To the reader: each result here is what a machine-learned model estimates the named functional would give, not a calculation or measurement. Some random noise has been added.

In the case of Sc at a substitutional site paired with In at a substitutional site in diamond cubic silicon, the pair binding energy (positive means attraction) for neutral pair from neutral constituents from ML-predicted HSE06 is 0.50 eV.
If you need the cluster binding energy (isolated neutral vacancy and dopants minus the neutral cluster) for a vacancy whose nearest neighbours include one Sb and two Be in diamond-cubic Ge (Fd-3m), ML-predicted HSE06 gives 3.1 eV.
The value we adopt for the ML-predicted r2SCAN segregation energy (dopant energy at the best interface site minus that inside the semiconductor) of a single gallium atom replacing Si in the interfacial region of Er/Si(110) (remark: an idealized interface) is -0.6 eV.
We consider the AgMg(110)/N-terminated Ta2N(11-21) stack with aluminum at a coverage of 0.43 ML between the layers (remark: this method has passed no lab check, and failed one on pairs that react), for which the ML-predicted r2SCAN+rVV10 relaxed adhesion energy (work per area to split the interface, minimized over which surface keeps the impurity) is 1.7 J/m2.
For the Al(111)/HfSi2(101) interface with hydrogen impurities at 1.3e15 cm⁻² (remark: this method has passed no lab check, and failed one on pairs that react), ML-predicted r2SCAN+rVV10 gives the work of adhesion (energy per area to part the interface into relaxed surfaces, leaving the impurity where the energy is lower) as about 1.2 J/m2.
For a pair made of W in an interstitial position and a substitutional B impurity in silicon-I, the binding energy (positive if they attract) (between neutral defects) at the ML-predicted HSE06 level of theory is 1.5 eV.
Turning to a single BeIn3V defect in diamond cubic Si (Fd-3m), the ML-predicted HSE06 full dissociation energy (cost of separating the cluster into a vacancy and individual dopants, all neutral) amounts to 6.56 eV.
For reference, the ML-predicted r2SCAN segregation energy (dopant energy at the best interface site minus that inside the semiconductor) for one aluminum atom in an interstitial position at the interface of Si(110) with an overlayer of Sn (remark: an idealized interface) is -2.3 eV.
